These calculated values have been blurred a little, so none is exact

approximate HSE06 predicts that an interstitial F atom as a nearest neighbour of one Sn atom in place of a host Si atom in α-quartz SiO2 (remark: Sn_Si–F_i can rearrange into a lower defect) has a E(0/-1) − E_VBM of 1.46 eV.
approximate r2SCAN gives Hf migration by the interstitial mechanism in SiC in F-43m (3C, charge +4) a hopping barrier for long-range diffusion (in all three dimensions) of 2.35 eV.
approximate HSE06 predicts that B on Ga's site next to a vacancy of Ga in wurtzite GaN (remark: B_Ga–v_Ga(+2) can rearrange into a lower defect; the host may rearrange around B_Ga–v_Ga(+2); B_Ga–v_Ga can rearrange into a lower defect) has an equilibrium binding energy at the valence band's top of 0.51 eV.
approximate HSE06 predicts that interstitial C and a single S atom replacing C on neighbouring sites in diamond has an energy gain upon S_C(+2) + C_i(0) → S_C–C_i(+2) of 1.51 eV.
approximate HSE06 gives a complex of substitutional Li on the Mg sublattice and N on the O site in periclase (MgO) a neutral binding energy of 1.45 eV.
approximate r2SCAN predicts that the +1 state of interstitially diffusing Fe in Si (diamond-cubic, unpaired electrons: 3) (remark: The lowest form's or the saddle's largest moves, in the smaller cell and then in HSE06, add up to over 0.8 Å, so HSE06's value is less sure) has a diffusion barrier (in all three dimensions) of 0.62 eV.
approximate HSE06 predicts that the Cd_Ga-V_Ga pair in zinc-blende GaP (remark: Cd_Ga–v_Ga can rearrange into a lower defect; v_Ga can rearrange into a lower defect) has a defect-pair binding energy for Cd_Ga(-1) + v_Ga(-2) → Cd_Ga–v_Ga(-3) of -0.3 eV.
approximate HSE06 predicts that F substituting for O in the first coordination shell of a vacancy left by a missing O atom in hafnon, HfSiO4 has a pair binding energy for a Fermi level at the valence band's top of 0.63 eV.
approximate HSE06 predicts that a vacancy of Zn next to interstitial H in wurtzite ZnO has a neutral-state association energy of 4.59 eV.
approximate HSE06 predicts that the 1NN complex of Sr substituting for Zr with the Sr_Zr substitutional defect in monoclinic ZrO2 (remark: the host may rearrange around Sr_Zr–Sr_Zr(0); the host may rearrange around Sr_Zr(0)) has a binding energy for all-neutral constituents of 1.24 eV.
approximate HSE06 predicts that the Hf_In substitutional defect in the first coordination shell of a vacant In site in bixbyite In2O3 in Ia-3 has a binding energy in the neutral charge state of 1.57 eV.
approximate HSE06 gives the first-neighbour pair formed by Si at a site normally held by Al and an empty O lattice site in alpha-Al2O3 in R-3c (remark: Si_Al–v_O(-3) can rearrange into a lower defect; Si_Al–v_O can rearrange into a lower defect) a -2/-3 level below the conduction band minimum of 0.65 eV.